{"compound": "SrIn2Se4", "space_group": "Fddd, no. 70", "system": "point defect In_Se, in the growth that favours it most", "method": "ML-r2SCAN+rVV10 with HSE06 band edges", "remark": "further charges may be stable", "formation energy with Fermi level in mid gap [eV]": 1.76}
{"compound": "Cu3PSe3S", "space_group": "Pmn21, no. 31", "system": "point defect N_i", "method": "an ML model of the study of a defect (r2SCAN, against HSE06's band edges)", "remark": "further charges may be stable", "defect's formation energy in mid-gap, under the growth that favours it [eV]": 3.11}
{"compound": "ordered Hf0.75Ti0.25O2", "space_group": "I-42m, no. 121", "system": "vanadium incorporated on the titanium sublattice, in the growth that favours it most", "method": "ML-r2SCAN with HSE06 band edges", "remark": "further charges may be stable", "formation energy with Fermi level in mid gap [eV]": -0.07}
{"compound": "SrZrB2S6", "space_group": "R3, no. 146", "system": "point defect H_i", "method": "an ML model of the study of a defect (r2SCAN+rVV10, against HSE06's band edges)", "remark": "further charges may be stable", "defect's formation energy in mid-gap, under the growth that favours it [eV]": 0.93}